Machine-learning estimates for possibly hypothetical materials (not simulated directly):

ML-r²SCAN run on amorphous Ta0.8Mg0.2O2.2 (remark: a learned potential made the glass) finished: static dielectric constant = 17.4
ML-r²SCAN run on Fe in Cu at 600 K finished: free energy of segregation to grain boundaries = -0.15 eV